Surrogate-model predictions

zinc-blende InP, (Se_{P}–Ta_{In}) defect complex; surrogate HSE06; association energy ((Se_{P}-Ta_{In})^•• from Se_{P}^• + Ta_{In}^•, positive means attraction): -0.31 eV
2H-MoS2 (space group P63/mmc, #194), (Cl_{S}–F_{S}) defect complex; ML-estimated HSE06 (remark: shallow levels aren't counted); trap depth E_c − E_t (−1/0): 0.05 eV
beta-Ga2O3 (space group C2/m, #12), (Be_{Ga}–K_{i}) defect complex; surrogate HSE06; association energy ((Be_{Ga}-K_{i})^× from Be_{Ga}′ + K_{i}^•, positive means attraction): 1.05 eV
monoclinic InGaZnO4 (space group P2/m, #10), (Sc_{Zn}–Be_{i}) defect complex, ordered alloy structure; estimated HSE06; association energy (neutral defects, positive means attraction): -0.57 eV